Estimated by a model fitted to DFT

| Crystal | Functional | Remark | W_sep [J/m^2] |
|---|---|---|---|
| anti-ThCr2Si2-type Gd2BiO2(001)/orthorhombic Sb2S3(101) | ML-r2SCAN+rVV10 | this method failed a lab check: work of separation | 2.27 |
| monoclinic NdNbO4(22-1)/rhombohedral NaHoS2(0001) | ML-r2SCAN+rVV10 | - | 0.6 |
| film of Al3Sc(111) on WO3(−101) | ML-r2SCAN+rVV10 | this method failed a lab check: a work of adhesion's change between two substrates | 1.43 |
| Pa-3 PdAs2(110) on I-42d CuAlTe2(110) | ML-r2SCAN+rVV10 | this method failed a lab check: work of separation | 1.15 |
| cubic ZrN(100)/cubic Rb2TeCl6(100) | ML-r2SCAN+rVV10 | this method failed a lab check: work of separation | 0.43 |
| cubic MgAg(110)/CsCl-type HoHg(110) | ML-r2SCAN+rVV10 | - | 1.84 |
| monoclinic Nb2Se(001)/cubic SrF2(111) | ML-r2SCAN+rVV10 | this method failed a lab check: work of separation | 0.56 |
| L12 VRh3(100)/cementite-type Cr3C(011) | ML-r2SCAN+rVV10 | - | 5.37 |
| cubic ScPt3(111)/hexagonal Dy(0001) | ML-r2SCAN+rVV10 | - | 3.84 |
| B2 TiRe(100)/orthorhombic perovskite SrRuO3(100) | ML-r2SCAN+rVV10 | - | 3.51 |
| hexagonal Ho(10-10)/orthorhombic Pt2Ge3(201) | ML-r2SCAN+rVV10 | - | 3.36 |
| tetragonal PdS(001)/γ-AgI(100) | ML-r2SCAN+rVV10 | - | 0.6 |
| hexagonal Na3Sb(0001)/cubic InSb(111)A | ML-r2SCAN+rVV10 | - | 0.72 |
| tetragonal TaO2(100)/hexagonal La(0001) | ML-r2SCAN+rVV10 | - | 1.77 |
| P4/mmm TiAl(110) on P-3m1 Sm2O2Se(01-11) | ML-r2SCAN+rVV10 | this method failed a lab check: work of separation | 1.71 |
| orthorhombic Co2Si(001)/cubic LuS(100) | ML-r2SCAN+rVV10 | - | 2.86 |
| film of Ce(111) on rutile-structured TiO2(100) | ML-r2SCAN+rVV10 | this method failed a lab check: a work of adhesion's change between two substrates | 2.3 |
| cubic ScPt3(111)/hexagonal LaCu2(10-10) | ML-r2SCAN+rVV10 | - | 3.29 |
| trigonal Sb2Te(0001)/trigonal PtSe2(0001) | ML-r2SCAN+rVV10 | - | 0.33 |
| tetragonal Ti5Te4(110)/hexagonal Nd(0001) | ML-r2SCAN+rVV10 | - | 1.51 |
| monoclinic Nb2Se3(10-1)/cubic GaN(100) | ML-r2SCAN+rVV10 | this method failed a lab check: work of separation | 1.34 |
| monoclinic MoO2(10-1)/α2-Ti3Al(10-10) | ML-r2SCAN+rVV10 | - | 4.81 |
| antiperovskite Ti3InN(111)/cubic Ba2MgWO6(111) | ML-r2SCAN+rVV10 | this method failed a lab check: work of separation | 1.75 |
| film of Pt(111) on ReB2(11−20) | ML-r2SCAN+rVV10 | this method has passed no lab check, and failed one on pairs that react | 4.84 |
| L12 ThRh3(111)/cubic LaB6(111) | ML-r2SCAN+rVV10 | - | 4.15 |
| Fm-3m Co(100) on Pca21 CoAsS(010) | ML-r2SCAN+rVV10 | this method failed a lab check: work of separation | 2.48 |
| film of AgMg(110) on Li2O(111) | ML-r2SCAN+rVV10 | this method failed a lab check: a work of adhesion's change between two substrates | 0.55 |
| cubic YSb(100)/hexagonal NbN(10-11) | ML-r2SCAN+rVV10 | - | 1.97 |
| cubic Ni3Ge(100)/hexagonal Ti(0001) | ML-r2SCAN+rVV10 | - | 6.01 |
| film of CuZn(110) on RuO2(110) | ML-r2SCAN+rVV10 | this method has passed no lab check, and failed one on pairs that react | 2.01 |
| orthorhombic P2O5(100)/rhombohedral AlF3(10-14) | ML-r2SCAN+rVV10 | - | 0.84 |
| stannite Cu2CdGeTe4(110)/cubic CsAu(110) | ML-r2SCAN+rVV10 | - | 0.78 |